# Properties predicted by machine learning (not calculations)

ML-r²SCAN+rVV10 predicts that Bi3 Rb1 Se3 Sr7 (space group R3) has an estimated band gap of 1.32 eV.
ML-r²SCAN+rVV10 predicts that Mg8 Mo1 Sb15 (space group Cm) has an estimated band gap of 0.00 eV.
ML-DFT (r2SCAN) gives Sr2HfSbO6 (space group P21/c) an estimated band gap of 0.00 eV.
ML-DFT (r2SCAN) predicts that Al1 Ga1 Ni1 Ru1 (space group F-43m) has an estimated band gap of 0.00 eV.